Neural-network predictions for real and hypothetical materials

Crystal	Symmetry	Case	Method	Remark	Result
ML WSSe (Se side down) on a Sn(101) electrode	-	-	ML-r2SCAN+rVV10	-	unrelaxed work of adhesion 0.36 J/m2
tetragonal Co2B(110) on top of tetragonal NiF2(110), coincidence cell 2	-	-	ML-r2SCAN+rVV10	this method failed a lab check	work of separation W_sep 1.32 J/m2
Hg6PdSc	P4/mmm	-	ML-r2SCAN	-	shear elastic modulus 13.8 GPa
Mn3Sr5O13	P-6	-	ML-HSEsol	-	estimated bandgap 1.92 eV
β-Al0.25In0.25Ga1.5O3–β-(Al0.25Ga0.75)2O3 heterointerface, (001) orientation, at the in-plane lattice constant of β-Al0.5In0.5GaO3	-	-	an ML model of a dielectric-dependent hybrid+SOC	this method failed a lab check	conduction band lineup (β-Al0.5Ga1.5O3 measured from β-Al0.25In0.25Ga1.5O3) 0.29 eV
Ag4TiTe4	I-42m	-	ML-r2SCAN+rVV10	-	estimated bandgap 1.08 eV
LaPS	Pnma	substitutional F on the S site (F_{S})	ML-HSE06	further charges may be stable	(0/+) donor level above the valence band 0.74 eV
Cmc21 SrBi2Ta2O9(110) on P4/nmm CaHBr(001)	-	-	ML-r2SCAN+rVV10 with HSE06 band edges	-	valence band lineup (SrBi2Ta2O9 measured from CaHBr) -0.06 eV